Ba1 Hf1 S5 Se1 Y2 (space group Cc)
functional: ML-r2SCAN+rVV10
electron band mass: 0.8 mₑ

Al1 Cd1 Ga2 (130) surface (space group Cmcm)
functional: ML-r2SCAN meta-GGA
surface energy σ: 0.5 J/m²

F24 Ge3 Mg4 Pt1 (space group I4/mmm)
functional: ML-r2SCAN+U and HSE06
optical permittivity ε_opt: 2.1

Be4 Te5 Zn1 (space group I-4)
functional: ML-r2SCAN and r2SCAN+rVV10
ε(0): 9

Bi3 N4 Nb4 Sc3 Ti1 (space group C2)
functional: ML-r2SCAN meta-GGA
formation enthalpy: -1.1 eV/atom

W3Sb2O12 (space group R32), W and Sb on each other's sites, charge: 0
functional: ML-r2SCAN+U
total energy change on exchanging the positions of two nearby atoms: 3.3 eV

Ti4P3 contact to 6H-SiC(000-1)
functional: ML-r2SCAN with HSE06 band edges
remark: this method failed a lab check
Ec − EF at the interface: 0.9 eV

Al4C3(0001)/NbB(010)
functional: ML-r2SCAN+rVV10
remark: this method failed a lab check
work of separation: 2.9 J/m²

Al1 Cu2 F17 Ra1 Ta2 (space group Cmmm)
functional: ML-r2SCAN meta-GGA
predicted energy band gap: 1.3 eV

gold in aluminum at 900 K
functional: ML-r2SCAN meta-GGA
Gibbs free energy of grain boundary segregation: -0.4 eV

B1 N11 Ti9 V1 (space group P1)
functional: ML-r2SCAN meta-GGA
predicted energy band gap: 0.0 eV

Ge1 In4 Mg15 (space group P4/mmm)
functional: ML-r2SCAN meta-GGA
formation enthalpy: -0.1 eV/atom